Estimated by a model fitted to DFT

When the Ga<sub>2</sub>AsP(112) [zincblende (110)]/Mg<sub>2</sub>Si(110) interface is calculated with ML-predicted r²SCAN+rVV10, the work of separation is 1.13 J/m². We ran ML-predicted r²SCAN+rVV10 on RuAl(110) on OsO2(101) (rutile structure) (remark: this method has passed no lab check, and failed one on pairs that react) and found that its work of separation is 3.21 J/m².